Estimates for ideal, clean interfaces

## HfB₁₂(111) on top of LaMg₃(111)
estimated r2SCAN+rVV10 results
ideal work of separation: 4.25 J/m2

## Fm-3m HoTe(100) on P6/mmm MgB2(10-11)
estimated r2SCAN+rVV10 results
ideal work of separation: 1.3 J/m2